Machine-learning estimates, not calculations

Calculations on a Na–Ti defect pair (Na_{Hf}–Ti_{Hf}) in polar orthorhombic HfO2 (Pca21) with estimated HSE06 (remark: shallow levels aren't counted) yield a (4-/5-) thermodynamic transition level above the valence band edge of 5.76 eV.